Machine-learning estimates, not calculations

Q: What does ML-predicted r2SCAN+rVV10 give for Pbam Ti9Se2(010) on Fm-3m YSb(100)?
A: The ideal work of separation is 1.4 J m⁻².

Q: What does ML-predicted r2SCAN+rVV10 give for a film of LiBr (110) (Fm-3m) on BaBr2 (101) (Pnma)?
A: The ideal work of separation is 0.4 J m⁻².

Task: estimate the ML-predicted r2SCAN+rVV10 result for a film of ZrSi (001) (Cmcm) on ThNi2 (10-11) (P6/mmm).
Answer: ideal work of separation 3 J m⁻²

Q: What does ML-predicted r2SCAN+rVV10 give for a film of Ni3Se2 (01-12) (R32) on Fe (110) (Im-3m)?
A: The ideal work of separation is 2.4 J m⁻².

Task: estimate the ML-predicted r2SCAN+rVV10 result for a film of Ir4Si5 (10-1) (P2_1/m) on Cr3Si (111) (Pm-3n).
Answer: ideal work of separation 4.1 J m⁻²

Q: What does ML-predicted r2SCAN+rVV10 give for a film of Cu3Al (021) (Pmmn) on ZrAl3 (001) (I4/mmm)?
A: The ideal work of separation is 3 J m⁻².

Task: estimate the ML-predicted r2SCAN+rVV10 result for a film of NbN (10-10) (P-6m2) on TlInSe2 (211) (I4/mcm) (remark: this method failed a lab check: work of separation).
Answer: ideal work of separation 0.6 J m⁻²

Task: estimate the ML-predicted r2SCAN+rVV10 result for In (101) deposited on LiGaO2 (010) (β-NaFeO2 structure) (remark: this method failed a lab check: a work of adhesion's change between two substrates).
Answer: ideal work of separation 0.9 J m⁻²

Task: estimate the ML-predicted r2SCAN+rVV10 result for a film of LaTe (100) (Fm-3m) on Ca3SiO (001) (Pnma) (remark: this method failed a lab check: work of separation).
Answer: ideal work of separation 0.6 J m⁻²

Q: What does ML-predicted r2SCAN+rVV10 give for a film of ScSb (100) (Fm-3m) on LiAlSi (100) (F-43m) (remark: this method failed a lab check: work of separation)?
A: The ideal work of separation is 1.6 J m⁻².

Q: What does ML-predicted r2SCAN+rVV10 give for Cmcm ScSi(001) on P21/m ZrS3(001) (remark: this method failed a lab check: work of separation)?
A: The ideal work of separation is 1.4 J m⁻².

Q: What does ML-predicted r2SCAN+rVV10 give for a film of PrMg (100) (Pm-3m) on MgO (100) (Fm-3m) (remark: this method failed a lab check: work of separation)?
A: The ideal work of separation is 0.6 J m⁻².